ML estimates for possibly hypothetical materials (not first-principles results)

With ML-r2SCAN+rVV10 shifted to the HSE06 gap, we obtain for LaH2Br [R-3m] an E_onset (direct absorption, α = 10/μm) of 4.0 eV.
Calculations on SnAgOF [P4/nmm] with ML-r2SCAN+rVV10 shifted to the HSE06 gap yield an E_onset (direct absorption, α = 10/μm) of 3.1 eV.
With ML-r2SCAN+rVV10 shifted to the HSE06 gap, we obtain for KSrAs [P4/nmm] an E_onset (direct absorption, α = 10/μm) of 2.6 eV.
Calculations on VCs2I2Br4 [I4/mmm] with ML-r2SCAN+U+rVV10 shifted to the HSE06 gap yield an E_onset (direct absorption, α = 10/μm) of 1.8 eV.